{"compound": "K3TaO4", "space_group": "P2/c", "method": "ML-r2SCAN meta-GGA", "mean electron effective mass [m_e]": 0.6}
{"compound": "TaK10Cs2Fr2TeBr17", "space_group": "I4mm, No. 107", "method": "ML-r2SCAN+rVV10", "mean electron effective mass [m_e]": 4}
{"compound": "BiY3B4Se12", "space_group": "R32, No. 155", "method": "ML-r2SCAN meta-GGA", "mean electron effective mass [m_e]": 1.4}
{"compound": "Sc31AsO64", "space_group": "Cm, No. 8", "method": "ML-r2SCAN meta-GGA", "mean electron effective mass [m_e]": 5}